Learned estimates of DFT results for known or invented materials (not simulated directly).

an ML model of a learned potential run on a-Ga–As–Te–Se (11 at.% Ga, 5 at.% As, 69 at.% Te and 15 at.% Se) finished: dens. = 5.42 g/cm³
ML-GW (G₀W₀@r2SCAN) run on YSi₄Sn₄N (space group Cmc2₁) finished: estimated band gap Eg = 0.81 eV
ML-HSE run on ordered HgSe₀.₂₅S₀.₇₅ (space group P2₁), nickel-on-mercury substitution (remark: further charges may be stable) finished: acceptor level (-1/0) above Ev = 1.20 eV
ML-r²SCAN run on stannite Cu₂CdGeS₄ finished: r2SCAN-calculated ε_inf = 8.2
ML-r2SCAN with HSE06 band edges run on Lu₂Ti₄O₁₁ (space group C2/c), zirconium-on-lutetium substitution (remark: further charges may be stable) finished: acceptor level (-1/0) above Ev = 4.57 eV
ML-r2SCAN+rVV10 with HSE06 band edges run on TiAl (101) on an orthorhombic perovskite-type CaTiO₃ (001) substrate finished: Schottky barrier to the conduction band = -0.04 eV
ML-r²SCAN run on Ti₂Mn₃Al (space group P4/mmm) finished: shear modulus G = 62 GPa
ML-r2SCAN+rVV10 with HSE06 band edges run on Bi(0001) on KCl(110) (rock salt structure) finished: Schottky barrier to the conduction band = 3.19 eV
ML-r2SCAN with HSE06 band edges run on AlTaO₄ (space group C2/m), tungsten-on-tantalum substitution, at the defect's most favorable μ limit (remark: further charges may be stable) finished: formation energy for EF in the middle of the band gap = -0.12 eV
ML-HSE run on Cu₂HgTiTe₄ (space group P4̄2m), phosphorus-on-copper substitution (remark: further charges may be stable) finished: donor level (0/+1) above Ev = 0.54 eV
ML-r²SCAN run on amorphous SiO₂/HfO₂ stack with an oxide layer whose cations are 50% barium and 50% beryllium (remark: a learned potential made the glass; this method failed a lab check; the HfO2 is largely crystalline) finished: shift in threshold voltage = -0.830 V
ML-r²SCAN run on Na2CuTaSe4 (space group P-42m), (100) surface finished: ionisation energy = 4.43 eV
ML-r²SCAN run on HoZrN₂ (space group R3̄m), (0001)-oriented surface finished: work function φ = 3.57 eV
ML-r2SCAN+rVV10 run on a-HfZrTaSiOx (Hf:Zr:Ta:Si = 67:25:5:3) (remark: a learned potential made the glass) finished: elastic modulus = 143 GPa
ML-r²SCAN run on Th4ScMoO10 (space group Fd-3m) finished: static relative permittivity = 23.9
ML-r2SCAN+rVV10 run on Y₃BiTe₆ (space group R3̄), at T = 300 K finished: isotope-pure lattice thermal conductivity (LTC) = 1.67 W/(m K)
ML-r²SCAN run on ScSn (space group I41/amd) finished: estimated band gap Eg = 0.00 eV
ML-r2SCAN+rVV10 run on H23C23Br4N5O4 (space group P-1) finished: electron band mass = 9.7 m_0
an ML model of a dielectric-dependent hybrid + SOC run on La₀.₅Bi₀.₅Al₀.₂₅Sc₀.₇₅O₃–SrHfO₃ heterointerface on a (001) SrHfO₃ substrate (remark: this method failed a lab check) finished: conduction band lineup (SrHfO₃ measured from La₀.₅Bi₀.₅Al₀.₂₅Sc₀.₇₅O₃) = 1.63 eV
ML-r2SCAN+rVV10 run on R-3m PtCoO2(01-12) on Fm-3m TiC(100) (remark: this method failed a lab check) finished: work of separation = 2.20 J m-2
ML-r²SCAN run on Cd₃CaTa₂O₉ (space group P3̄m1), (0001)-oriented surface, from the bulk band edges finished: ionisation energy = 5.60 eV
ML-r2SCAN+U run on Na₂LiSi₆Pt₃O₁₈ (space group Amm2) finished: hole effective mass = 4.8 m_0
an ML model of a dielectric-dependent hybrid + SOC run on β-Al₁.₂₅In₀.₅Ga₀.₂₅O₃–β-Al₁.₂₅In₀.₂₅Ga₀.₅O₃ heterointerface on a (001) β-Ga₂O₃ substrate (remark: this method failed a lab check) finished: valence band lineup (β-Al₁.₂₅In₀.₅Ga₀.₂₅O₃ measured from β-Al₁.₂₅In₀.₂₅Ga₀.₅O₃) = 0.11 eV
ML-r²SCAN run on La₂EuY₂Ge₂Bi₂ (space group Cmm2) finished: ħω_p = 1.03 eV